Estimates, from a fitted model

For each compound: ML-estimated elastic constant C12 [GPa]; ML-estimated modulus of rigidity [GPa]; ML-estimated incompressibility [GPa]
Mn0.88Au0.12 (Fm-3m): 80 66 102
Mn3Nb2S8: 36 32.0 59
Br3Bi5.53Se1.47: 19 11.2 30.9
MgFe2B2N: 110 104 172
Co3Ge: 140 67 192
Zr5S2: 90 56 128
TlZnF3: 56 34.6 76
Mn2.43Fe0.47Ca0.12Cr1.98Si1.8Ir1.2O12: 130 70 170